monolayer α-In2Se3 (octahedral In down) on Ti(0001) by ML-r²SCAN+rVV10 with HSE06 band edges (remark: this method failed a lab check) => electron barrier 0.45 eV
Au1 Cs2 I1 (I4<sub>1</sub>/amd) by ML-r²SCAN+rVV10 => energy of formation -1.00 eV per atom
monolayer WS2 on Ta(111) by ML-r²SCAN+rVV10 with HSE06 band edges (remark: this method failed a lab check) => electron barrier 0.62 eV
largely disordered Pb<sub>3</sub>Ti in contact with a-HfO<sub>2</sub>, with 7 O/nm² at the interface by ML-r²SCAN (remark: a learned potential made the glass) => unrelaxed work of separation 3.29 J/m²